ML estimates.

When Sc2Ni2Ga3 (P1) is calculated with ML-r²SCAN, the plasma frequency is 3.09 eV. When monoclinic Sr2Y2Mg8Fe3Ag17 (P2/m) is calculated with ML-r²SCAN, the plasma frequency is 3.44 eV. When VNi2ZnN (P4/mmm) is calculated with ML-r²SCAN, the plasma frequency is 3.11 eV. We ran ML-r²SCAN on Mg9Zr3TiRh (P4mm) and found that its plasma frequency is 2.94 eV. When tetragonal LaInMg2 (P4/mmm) is calculated with ML-r²SCAN, the plasma frequency is 4.19 eV. We ran ML-r²SCAN on BaRuNi (Pnma) and found that its plasma frequency is 2.38 eV. When orthorhombic Ti3Al12V4Pd2 (Fmm2) is calculated with ML-r²SCAN, the plasma frequency is 2.08 eV. When tetragonal Al2MgZrPo (P4/mmm) is calculated with ML-r²SCAN, the plasma frequency is 4.36 eV.